Task: estimate the ML-r2SCAN+rVV10 result for LaP2PbAu2S6O2 (P-1, no. 2).
Answer: electron effective mass 0.71 m_e

Task: estimate the ML-r2SCAN+rVV10 result for Cs4Li2ONiIn4 (I222, no. 23).
Answer: bulk modulus 15.1 GPa

Q: What does ML-RPBE give for a (011) slab of BaLa2Tl3Ag2Sn (Amm2, no. 38)?
A: The adsorption energy of H by RPBE is -0.31 eV.

Q: What does ML-r²SCAN give for amorphous Si0.72Sr0.19Sc0.09OxNy (N/(N+O) = 0.29) (remark: a learned potential made the glass)?
A: The formation energy is -2.48 eV/atom.

Task: estimate the ML-HSE result for TiSnO2 (R-3m, no. 166).
Answer: estimated band gap 0.00 eV

Q: What does ML-r²SCAN give for a (100) slab of CaGe2O5 (C2/c, no. 15) (from the bulk band edges)?
A: The ionization potential is 7.23 eV.

Task: estimate the ML-r2SCAN+rVV10 with HSE06 band edges result for a TmIn3 (111) contact to MgCl2 (0001) (remark: this method failed a lab check; 4f levels left out).
Answer: electron barrier 1.73 eV

Q: What does an ML model of a dielectric-dependent hybrid + SOC give for the LaLuO3/SrHfO3 heterojunction (substrate: Sr0.5Pb0.5SnO3(001)) (remark: this method failed a lab check)?
A: The electron barrier from the first layer into the second is -1.09 eV.